Please note that all values here are machine-learned estimates of the indicated method's results, not actual calculations or measurements. Some random noise has been added.

System: a single Ru interstitial immediately neighbouring Y substituting for Ge in SiGe (F-43m); functional: estimated HSE06; neutral binding energy (referenced to the two isolated neutral defects, positive if pairing is favoured): 2.54 eV.
For reference, the estimated HSE06 neutral-pair binding energy for the nearest-neighbour pair of Na on the Ge sublattice and an extra Nb atom between lattice sites in SiGe is about 2.61 eV.
Entry for Mn occupying one Si site with Zr at a site normally held by Ge as its nearest neighbour in SiGe, ordered as zinc blende (the real alloy is random): estimated HSE06 neutral complex binding energy = 2.0 eV.
For SiGe, ordered as zinc blende (the real alloy is random) containing W on the Si sublattice and Al occupying one Ge site as nearest neighbours, we find the estimated HSE06 binding energy (neutral pair relative to its separate neutral parts, positive if bound) to be about -0.1 eV.
Next is the 1NN complex of Au on the Si sublattice with an empty Si lattice site in SiGe, where estimated HSE06 puts the neutral-pair binding energy at 1.68 eV.
Density functional theory with estimated HSE06 puts the binding energy (cost of moving the two defects far apart, all species neutral) for interstitial B immediately neighbouring Co on the Si sublattice in SiGe (F-43m) at about 2.7 eV.
For a single Y atom replacing Ge paired with an interstitial Ru atom at nearest-neighbour distance in SiGe (F-43m), the pair dissociation energy (energy needed to split the neutral pair into isolated neutral defects) expected from estimated HSE06 is about 2.6 eV.
Modelling H substituting for Ge and an interstitial Nb atom in adjacent positions in the SiGe, ordered as zinc blende (the real alloy is random) lattice with estimated HSE06, one finds that the binding energy (drop in energy from two distant neutral defects to one neutral pair) is 2.6 eV.
